Compound	Space group	Functional	Remark	Spin polarisation of the current [%]
TaMnSi2	Cmmm	ML-r2SCAN	-	0
Ba2Ti6Ga9CoIr	P-62m	ML-r2SCAN	-	1
Al2 Co1 Ni9	P-1	ML-r2SCAN	-	61
Au5 Cu1 Pd1	Cmmm	ML-r2SCAN	-	17
ScFeOs2	P-3	ML-r2SCAN	-	1
La1 Ni2 Rh2 Zn1 Zr2	F-43m	ML-r2SCAN	-	5
Cr1 Sn4	I4/mmm	ML-r2SCAN	-	14
Al3 Co8 Fe4 Ti3	P6_3/mmc	ML-r2SCAN	-	57
B2 Eu1 Y1	R3m	ML-r2SCAN	-	-13
La3GaCu12N8	P63/mmc	ML-r2SCAN	-	-3
Al4 Co3 I1	P4/mmm	ML-r2SCAN	-	19
B2 Cr4 Mn1 Si1	I4/mcm	ML-r2SCAN	-	-9
WSnIr6	P4/mmm	ML-r2SCAN	-	17
Os2 Pu1	Fd-3m	ML-r2SCAN	-	-31
Pd1 Sc6 V1	I4/mmm	ML-r2SCAN	-	0
Cu7 Ga5 Zr1	Imm2	ML-r2SCAN	-	5
Sr4CoSb	C2/c	ML-r2SCAN	-	13
Co3 Mn1 Pd1 Ru3	P-6	ML-r2SCAN	-	9
Au3 Ga1 Mn6 Pt1 Ti1	P-43m	ML-r2SCAN	-	22
MgCoSi4	I4/mcm	ML-r2SCAN	-	16
La6Fe2Al	Immm	ML-r2SCAN	-	16
Al8 Co5 Cu1	F-43m	ML-r2SCAN	-	31
Ag1 C1 Ta1 V2	P4/mmm	ML-r2SCAN	-	-14
HgV5	P6/mmm	ML-r2SCAN	-	4
Sc5GaIr2	Pbam	ML-r2SCAN	-	-1
YNi5Zn7	Imm2	ML-r2SCAN	-	20
As2 Mn5 Pd10 Pt4 Sb1	Amm2	ML-r2SCAN	-	29
Cu1 Ga2 Pr1	Cmmm	ML-r2SCAN	4f moments left out	5
Mo1 Nb1 Pd2 Rh2 Sb4 Te4	Amm2	ML-r2SCAN	-	1
TaY4V	P-3m1	ML-r2SCAN	-	-4
Ti4Zr3Ni	Pmmm	ML-r2SCAN	-	2
Sb14CuIn	Pna21	ML-r2SCAN	-	12